Values estimated by a neural network for materials that may not exist (not simulated directly).

ML-r2SCAN meta-GGA run on RuGe [R-3m, no. 166] finished: log moment slope with log volume = 4.46
ML-r2SCAN+U run on Ca6MnNi10Mo2O22 [C2/m, no. 12] finished: log moment slope with log volume = 0.23
ML-r2SCAN meta-GGA run on MoCo3B2 [P6/mmm, no. 191] finished: log moment slope with log volume = 7.84
ML-r2SCAN meta-GGA run on Zr3FeIr2Ga2Ag [Cm, no. 8] finished: log moment slope with log volume = 1.40
ML-r2SCAN+U run on Ca2MnWO6 [P2_1/m, no. 11] finished: log moment slope with log volume = 0.11
ML-r2SCAN meta-GGA run on CuRhNi4S8 [F-43m, no. 216] finished: log moment slope with log volume = 5.45
ML-r2SCAN+rVV10 run on La3MnN5 [P6_3/mcm, no. 193] finished: log moment slope with log volume = 0.88
ML-r2SCAN+U run on BaCr3(BO3)4 [R32] finished: log moment slope with log volume = 0.38
ML-r2SCAN meta-GGA run on Ti3Pt2Ir4 [C2/m, no. 12] finished: log moment slope with log volume = 5.07
ML-r2SCAN meta-GGA run on TiMn3Fe2Ag2 [P4/mmm, no. 123] finished: log moment slope with log volume = 0.61
ML-r2SCAN meta-GGA run on Sc2FeAu8 [P4/mmm, no. 123] finished: log moment slope with log volume = 0.38
ML-r2SCAN meta-GGA run on Fe2TiB [Pnma, no. 62] finished: log moment slope with log volume = 2.35
ML-r2SCAN meta-GGA run on Gd4V4Fe6NiRu [P4/mmm, no. 123] finished: log moment slope with log volume = 0.67
ML-r2SCAN+U run on Fe3Pa(PO4)6 [C2/m] finished: log moment slope with log volume = 0.13
ML-r2SCAN meta-GGA run on V6CrRuO [C2/m, no. 12] finished: log moment slope with log volume = 10.31
ML-r2SCAN+U run on Y2NiRuO6 [P23, no. 195] finished: log moment slope with log volume = 0.19
ML-r2SCAN meta-GGA run on HfMn2Zn5 [I4/mmm, no. 139] finished: log moment slope with log volume = 0.85
ML-r2SCAN+U run on V2Cr2Ni3Ge2O13 [Pna2_1, no. 33] finished: log moment slope with log volume = 0.21
ML-r2SCAN+U run on Ho2NiO3F2 [C2/c, no. 15] (remark: 4f moments left out) finished: log moment slope with log volume = 0.04
ML-r2SCAN+U run on Ba4Cr2WMoO12 [R-3m, no. 166] finished: log moment slope with log volume = 0.35
ML-r2SCAN meta-GGA run on NbCoIrAu [P2_1/m, no. 11] finished: log moment slope with log volume = 1.69
ML-r2SCAN meta-GGA run on Sr2Ni9Ga [Cmmm, no. 65] finished: log moment slope with log volume = 1.52
ML-r2SCAN+U run on GeVO4 [I41md] finished: log moment slope with log volume = 0.58